Machine-learning estimates for real and hypothetical materials:

Calculations on Sb-As glass (27 at.% As, balance Sb) with an ML model of a learned potential yield a density of 5.72 g/cm³.
Calculations on amorphous Ge17As19Si19Se45 with an ML model of a learned potential yield a density of 3.88 g/cm³.